Machine-learning estimates, not calculations

tetragonal Si$_3$Ge (112) [diamond structure (110)]/cubic SiGe (110) junction / surrogate r²SCAN+rVV10 / interfacial work of separation 3.32 J m-2
L21 Co$_2$FeAl (110)/cubic ScPt$_3$ (110) junction / surrogate r²SCAN+rVV10 / interfacial work of separation 4.57 J m-2
Pm-3m LaZn(100) on Fm-3m Cu(111) / surrogate r²SCAN+rVV10 / interfacial work of separation 2.7 J m-2
orthorhombic NbB (010)/hexagonal BeO (10$\bar{1}$0) junction / surrogate r²SCAN+rVV10 (remark: this method failed a lab check: work of separation) / interfacial work of separation 1.46 J m-2
P-3m1 SrMg2Sb2(0001) on Fm-3m GeTe(111) / surrogate r²SCAN+rVV10 / interfacial work of separation 0.54 J m-2
bcc V (110)/spinel ZnRh$_2$O$_4$ (110) junction / surrogate r²SCAN+rVV10 (remark: this method failed a lab check: work of separation) / interfacial work of separation 5.37 J m-2
hexagonal WC (10$\bar{1}$0)/PuBr3-type DyCl$_3$ (001) junction / surrogate r²SCAN+rVV10 (remark: this method failed a lab check: work of separation) / interfacial work of separation 0.22 J m-2
cubic Nb$_3$Ge (111)/rhombohedral BaGeF$_6$ (11$\bar{2}$0) junction / surrogate r²SCAN+rVV10 (remark: this method failed a lab check: work of separation) / interfacial work of separation 0.84 J m-2